(001)-oriented MgPd5Se surface (P4/mmm) by ML-r2SCAN meta-GGA → DFT-r2SCAN CO adsorption energy -1.89 eV
(111)-oriented bismuth platinate pyrochlore surface by ML-BEEF-vdW, on RPBE's structures → E_ads(C) from BEEF-vdW 2.90 eV
USc2FeN4 (Immm), (001) surface by ML-RPBE → Ead of C using RPBE 3.21 eV
(11-20)-oriented Ag10Sn3 surface (P6_3/m) by ML-r2SCAN meta-GGA → hydrogen adsorption energy calculated with the r²SCAN functional 0.12 eV
(31-1)-oriented Y3Cu4Al2 surface (C2/m) by ML-r2SCAN meta-GGA → DFT-r2SCAN OOH adsorption energy 1.42 eV
(011)-oriented rhodium germanide surface (Pnma) by ML-r2SCAN meta-GGA → DFT-r2SCAN H2O adsorption energy -0.49 eV
(110)-oriented NiCu5GaAl surface (P4/mmm) by ML-r2SCAN meta-GGA → hydrogen adsorption energy calculated with the r²SCAN functional -0.44 eV
Pu3Pb (Pm-3m), (110) surface by ML-RPBE → Ead of H using RPBE -0.55 eV
(001)-oriented β-PdBi2 surface by ML-RPBE → RPBE adsorption energy of HCOO -0.33 eV
Hf5Pb2B8 (C2/m), (010) surface by ML-RPBE → Ead of S using RPBE -0.15 eV
(110)-oriented Ni2AgSn surface (Pmm2) by ML-RPBE → Ead of H using RPBE -0.41 eV
Fe2GeSi (P21), (100) surface by ML-RPBE → RPBE adsorption energy of OH -0.09 eV
(010)-oriented BaHgSe2 surface (Pca2_1) by ML-r2SCAN meta-GGA → hydrogen adsorption energy calculated with the r²SCAN functional 0.77 eV
(211)-oriented LaMn3O4 surface (Pm-3n) by ML-RPBE → RPBE adsorption energy of CO -0.79 eV
CdMgSe2 (P-4m2), (112) surface by an ML model of the study of adsorption in HSE06+D4 (starting from r2SCAN's structures) → E_ads(Cl) from HSE06+D4 0.23 eV
(001)-oriented Cr2Te surface (P4/nmm) by ML-RPBE → Ead of N using RPBE 1.24 eV
CuMgVO4 (Cmcm), (010) surface by an ML model of the study of adsorption in HSE06+D4 (starting from r2SCAN's structures) → E_ads of H2O (HSE06+D4) -0.89 eV
Mo10Se6S19O19 (I222), (001) surface by an ML model of the study of adsorption in HSE06+D4 (starting from r2SCAN's structures) → E_ads of H2O (HSE06+D4) -0.72 eV
Bi6PuO12 (R-3), (11-26) surface by ML-r2SCAN meta-GGA → sulfur adsorption energy calculated with the r²SCAN functional 0.60 eV
(10-10)-oriented MgV2B6 surface (P6/mmm) by ML-RPBE → Ead of H using RPBE -0.84 eV
NdCuZn2 (Cmcm), (010) surface by ML-RPBE → Ead of H using RPBE -0.36 eV
CrNi3SbAs4 (Pn-3), (110) surface by ML-r2SCAN meta-GGA → DFT-r2SCAN CO adsorption energy -1.34 eV
(010)-oriented Pd2CoSi surface (Pmc2_1) by ML-RPBE → Ead of H using RPBE -0.13 eV
(110)-oriented Hf2MoRu surface (Fm-3m) by ML-r2SCAN meta-GGA → DFT-r2SCAN NH3 adsorption energy -1.19 eV
(110)-oriented GaSi surface (Pm-3m) by ML-RPBE → Ead of N using RPBE -0.04 eV
(210)-oriented CoZrSb surface (Pnma) by an ML model of the study of adsorption in HSE06 (starting from r2SCAN's structures) → HSE06 ΔE_ads(H) -1.07 eV
MgAl2Te4 (I-4), (110) surface by ML-r2SCAN meta-GGA → oxygen adsorption energy calculated with the r²SCAN functional -0.12 eV
(11-20)-oriented VCr7Co8 surface (R3m) by ML-RPBE → Ead of O using RPBE -1.56 eV
(111)-oriented LaRuGa4 surface (Pmma) by ML-RPBE → Ead of O using RPBE -1.02 eV
Ti12Nb3Al2Zn2Mo3 (P4/mmm), (111) surface by an ML model of the study of adsorption in HSE06 (starting from r2SCAN's structures) → ΔE_ads(CO) at the HSE06 level -3.20 eV
(11-2)-oriented diiridium phosphide surface (C2/m) by ML-RPBE → RPBE adsorption energy of OH 0.08 eV
Sc4Ni5Zn (P4/mmm), (110) surface by ML-r2SCAN meta-GGA → DFT-r2SCAN HCOO adsorption energy -3.49 eV